Values estimated by a neural network for known or invented materials (not simulated directly)

* Ca8AgIn2 in Pm: ML-DFT-r2SCAN predicted band gap with SOC 0.00 eV
* PrIO5 in C2/c: ML-DFT-r2SCAN (remark: 4f levels left out) predicted band gap with SOC 1.95 eV
* TiMg3 in Pm-3m: ML-DFT-r2SCAN predicted band gap with SOC 0.00 eV
* Sr2CuRhO5 in Cmc2_1: ML-DFT-r2SCAN predicted band gap with SOC 0.00 eV
* GeMg2Mn2 in I4/mmm: ML-DFT-r2SCAN predicted band gap with SOC 0.00 eV
* Hf8Cr9Fe3Ru4 in P-42m: ML-DFT-r2SCAN predicted band gap with SOC 0.00 eV
* Nd10V3As2P5O40 in I4_1/a: ML-DFT-HSE06 (remark: 4f levels left out) predicted band gap with SOC 3.60 eV
* YPtSbO6 in P1: ML-DFT-r2SCAN predicted band gap with SOC 2.18 eV